Within ML-r2SCAN+rVV10, Ba3CaSe4 (#65) is found to have a bulk modulus of 43 GPa. amorphous SiO2/HfO2 with an oxide layer of 50% Sc and 50% Ta, at 10.9×10¹⁴ cations/cm² was studied in ML-DFT-r2SCAN (remark: a learned potential made the glass; this method failed a lab check; the HfO2 is largely crystalline), where its threshold shift equals -0.09 V. Within ML-r2SCAN+rVV10, glassy Si–Te–Se (29 at.% Si, 25 at.% Te and 46 at.% Se) (remark: a learned potential made the glass) is found to have a Young's modulus of 13 GPa. Within ML-r2SCAN with HSE06 band edges, C replacing As in CuAl3As2Se2 (#115) (remark: further charges may be stable) is found to have a transition level above valence band (0/-1) of 0.1 eV. Within ML-r2SCAN+rVV10 with HSE06 band edges, Mg replacing Cu in P-phase copper(I) tetrathiomolybdate (remark: further charges may be stable) is found to have a transition level above valence band (+1/0) of 1.0 eV. Within ML-DFT-HSE06, Be replacing B in boron nitride (#194) (remark: further charges may be stable) is found to have a transition level above valence band (0/-1) of 0.7 eV. The (0001) surface of LiThS2 (R-3m) was studied in ML-r2SCAN+rVV10, where its work function equals 2.2 eV. Within an ML model of the study of a defect (r2SCAN, against HSE06's band edges), Fe replacing B in CuZnBeSi4BN8 (#31) (remark: further charges may be stable) is found to have a defect's formation energy in mid-gap, under the growth that favours it of 0.2 eV.